Formula, Symmetry, Theory, Bulk modulus [GPa]
Mg₃TeO₆, R3, ML-DFT-r2SCAN, 151
EuGdCdO4, I4mm, ML-DFT-r2SCAN, 137